Estimated by a model fitted to DFT

compound & space group & system & functional & remark & result \\
\hline
monoclinic HfO2 & P21/c & tungsten in place of one hafnium atom beside a Nb_Hf substitution & ML-HSE06 & shallow levels aren't counted & ε(+3/+2) above the valence band maximum 2.67 eV \\
3C-SiC & - & one F atom in an interstitial position with the Cd-on-C substitution as its nearest neighbour & ML-estimated HSE06 & shallow levels aren't counted & transition level above valence band (+2/+1) 0.19 eV \\